Calculated results with some random noise added

Q: What does approximate HSE06 give for the Zr–Zr complex (Zr_Al–Zr_Al) in aluminum nitride?
A: The complex binding energy (neutral pair from neutral constituents, positive means attraction) is 1.22 eV.

Q: What does approximate HSE06 give for the In–N complex (In_Zn–N_Se) in zinc selenide?
A: The complex binding energy (neutral pair from neutral constituents, positive means attraction) is 3 eV.

Q: What does approximate HSE06 give for the Be–vacancy complex (Be_B–Va_B) in cubic boron arsenide in F-43m?
A: The complex binding energy ((Be_B–Va_B)^{0} formed from Be_B^{1-} + Va_B^{0} + h⁺, positive means attraction) is 1.19 eV.

Task: estimate the approximate HSE06 result for In on Si's site next to interstitial F in diamond cubic Si in Fd-3m.
Answer: complex binding energy (EF at the CBM, positive means attraction) 0.4 eV

Q: What does approximate HSE06 give for the B–Li complex (B_Be–Li_Be) in bromellite (beryllium oxide) (remark: some electrons of B_Be–Li_Be(-4) may be the host's own; B_Be–Li_Be(-4) may not be converged)?
A: The complex binding energy ((B_Be–Li_Be)^{4-} formed from B_Be^{3-} + Li_Be^{1-}, positive means attraction) is -1.42 eV.

Q: What does approximate HSE06 give for the C–Si complex (C_O–Si_Zr) in monoclinic zirconia in P21/c (remark: some electrons of Si_Zr(-2) may be the host's own)?
A: The complex binding energy (EF at the CBM, positive means attraction) is 0.03 eV.

Q: What does approximate HSE06 give for Zn on Ga's site next to a vacancy of In in InGaZnO4 in P2/m (an ordered alloy) (remark: Zn_Ga–v_In(-4) can rearrange into a lower defect; Zn_Ga–v_In(-4) may not be converged; Zn_Ga–v_In can rearrange into a lower defect)?
A: The complex binding energy ((Zn_Ga–Va_In)^{4-} formed from Zn_Ga^{1-} + Va_In^{3-}, positive means attraction) is -0.69 eV.

Q: What does approximate HSE06 give for the Zn–vacancy complex (Zn_Ga–Va_As) in gallium arsenide (remark: the host may rearrange around Zn_Ga–v_As(-2); v_As can rearrange into a lower defect)?
A: The complex binding energy ((Zn_Ga–Va_As)^{2-} formed from Zn_Ga^{1-} + Va_As^{1-}, positive means attraction) is 0.14 eV.

Task: estimate the approximate HSE06 result for the Te–Te complex (Te_As–Te_As) in CuAu-I ordered In0.5Ga0.5As (an ordered alloy).
Answer: complex binding energy (neutral pair from neutral constituents, positive means attraction) -0.51 eV

Q: What does approximate HSE06 give for the Nb–S complex (Nb_Hf–S_O) in monoclinic hafnium oxide (remark: some electrons of Nb_Hf–S_O(-2) may be the host's own; a level of Nb_Hf–S_O may be missing)?
A: The complex binding energy ((Nb_Hf–S_O)^{2-} formed from Nb_Hf^{1-} + S_O^{1-}, positive means attraction) is 0.53 eV.

Task: estimate the approximate HSE06 result for the vacancy–vacancy complex (Va_O–Va_O) in beta-gallium oxide in C2/m.
Answer: complex binding energy (EF at midgap, positive means attraction) -0.55 eV

Q: What does approximate HSE06 give for Ga on Sn's site next to Zn on Sn's site in rutile SnO2 in P42/mnm?
A: The complex binding energy ((Ga_Sn–Zn_Sn)^{2-} formed from Ga_Sn^{1-} + Zn_Sn^{1-}, positive means attraction) is 0.02 eV.

Task: estimate the approximate HSE06 result for C on N's site next to Mg on B's site in BN in F-43m.
Answer: complex binding energy ((C_N–Mg_B)^{0} formed from C_N^{0} + Mg_B^{0}, positive means attraction) 1.73 eV

Q: What does approximate HSE06 give for the Ga–W complex (Ga_Hf–W_Hf) in ordered Hf0.5Zr0.5O2 in Pc (an ordered alloy) (remark: some electrons of Ga_Hf–W_Hf(-7) may be the host's own; Ga_Hf–W_Hf(-7) may not be converged; the host may rearrange around Ga_Hf–W_Hf(-7); some electrons of Ga_Hf(-3) may be the host's own; the host may rearrange around Ga_Hf(-3); some electrons of W_Hf(-4) may be the host's own; a level of Ga_Hf–W_Hf may be missing)?
A: The complex binding energy ((Ga_Hf–W_Hf)^{7-} formed from Ga_Hf^{3-} + W_Hf^{4-}, positive means attraction) is -1.06 eV.

Q: What does approximate HSE06 give for Ge on La's site next to Zr on La's site in hexagonal La2O3 in P-3m1 (remark: the host may rearrange around Ge_La–Zr_La(+3))?
A: The complex binding energy (Fermi level at the host's own trapped hole's level, positive means attraction) is 0.23 eV.

Task: estimate the approximate HSE06 result for B on Si's site next to Ti on Si's site in β-Si3N4 in P63/m.
Answer: complex binding energy ((B_Si–Ti_Si)^{2-} formed from B_Si^{1-} + Ti_Si^{1-}, positive means attraction) 0.13 eV